Learned estimates of DFT results:

With ML-r2SCAN+rVV10 with HSE06 band edges, we obtain for a bcc W(110) contact to Ba2PbO4(112) (remark: this method failed a lab check) an electron barrier of -0.3 eV.
With ML-r2SCAN with hybrid band edges, we obtain for the InP–amorphous InHoO3 interface (remark: a learned potential made the glass; this method failed a lab check; 4f levels left out) an electron barrier of 0.5 eV.
Calculations on Ag as a dilute alloying solute in Au (Fm-3m, #225) with ML-r²SCAN yield a heat of solution from its element of -0.2 eV.
With ML-r²SCAN, we obtain for N and Ce on each other's sites in Ce4N3F (Cmmm) (charge: 0) an energy to exchange two nearby atoms of 7.9 eV.
Calculations on Y on Pb's site in PbSe (Fm-3m) with ML-r2SCAN+rVV10 with HSE06 band edges (remark: further charges may be stable) yield a transition level above valence band (+1/0) of 0.7 eV.
Calculations on the SiGe (96.875% Ge)/InGaAs (56.25% In) heterojunction, coherently strained to (001)-oriented InP with ML-HSE06+SOC (remark: this method failed a lab check) yield an electron barrier from the first layer into the second of -0.2 eV.
With ML-HSE06, we obtain for Ca2YGa3HfGe2O14 (C2, #5) an electronic permittivity of 3.3.
With ML-r²SCAN, we obtain for NbAu2Zn3 (P6_422, #181) an estimated band gap of 0.0 eV.